Rough figures, taken from calculations and perturbed at random.

The entry for Al0.25Ga0.75N on GaN(0001) with H incorporated interstitially at the interface (2.85×10¹⁴ per cm²) records the approximate DFT-r2SCAN dopant energy at the interface relative to that in bulk Al0.25Ga0.75N as 0.00 eV.
Going by approximate DFT-r2SCAN, the dopant energy at the interface relative to that in bulk Si0.5Ge0.5 for Br as an interstitial at the interface of Si0.5Ge0.5 on Si(111) (1.95×10¹⁴ per cm²) (remark: another sort of site lies lower; the alloy is an ordered stand-in) should be about -0.04 eV.
Note on Sc in place of Ga or In at the interface of In0.5Ga0.5P on GaAs(001) (0.78×10¹⁴ per cm²): dopant energy at the interface relative to that in bulk GaAs with approximate DFT-r2SCAN is -0.37 eV.
For Mg in place of Ge or Si at the interface of Si0.5Ge0.5 on Ge(001) (1.55×10¹⁴ per cm²) (remark: the alloy is an ordered stand-in), we find the approximate DFT-HSE06 dopant energy at the interface relative to that in bulk Si0.5Ge0.5 to be about -0.4 eV.
Approximate DFT-HSE06 dopant energy at the interface relative to that in bulk AlN for In incorporated on Al or Ga sites at the AlN/GaN(0001) heterojunction interface (2.85×10¹⁴ per cm²): -0.04 eV.
